Learned estimates of DFT results for known or invented materials (not calculations)

ML-r²SCAN+rVV10 gives the TaSb<sub>2</sub> (10-1)/Ru (0001) interface (remark: this method failed a lab check) a work of separation per unit area of 2.60 J/m^2.
ML-r²SCAN+rVV10 predicts that the AlGaN<sub>2</sub> (110) [wurtzite (10-10)]/CaSe (100) interface (remark: this method failed a lab check) has a work of separation per unit area of 0.82 J/m^2.
ML-r²SCAN+rVV10 gives the monoclinic BiVO<sub>4</sub> (010)/TiH<sub>2</sub> (101) interface (remark: this method failed a lab check) a work of separation per unit area of 1.54 J/m^2.
ML-r²SCAN+rVV10 gives the IrGe (001)/AuSn (0001) interface (remark: this method failed a lab check) a work of separation per unit area of 2.15 J/m^2.